1. a-Al2O3 with a crystalline Nb3AlN4 metal gate, with 4.5 interfacial O atoms per nm²: ML-r2SCAN meta-GGA (remark: a learned potential made the glass; this method failed a lab check) gate electrode EWF 4.74 eV
2. a-HfSiO4 with a largely disordered Al3Ru metal gate, with 4.5 interfacial O atoms per nm²: ML-r2SCAN meta-GGA (remark: a learned potential made the glass; this method failed a lab check) gate electrode EWF 4.00 eV